Learned estimates of DFT results for possibly hypothetical materials.

## Ca(111)/ZrO2-terminated BaZrO3(001) (cubic perovskite type)
ML-r²SCAN+rVV10 results
remark: this method failed a lab check
ideal work of separation (W_sep): 1.3 J/m2

## Ni(001) on NiSi2(111) (fluorite structure)
ML-r²SCAN+rVV10 results
remark: this method failed a lab check
ideal work of separation (W_sep): 4.0 J/m2

## Bi(0001)/ZnO(10−10) (wurtzite type)
ML-r²SCAN+rVV10 results
remark: this method failed a lab check
ideal work of separation (W_sep): 0.6 J/m2

## Ag(111) on Re-ended ReB2(0001) (rhenium diboride structure)
ML-r²SCAN+rVV10 results
remark: this method failed a lab check
ideal work of separation (W_sep): 2.9 J/m2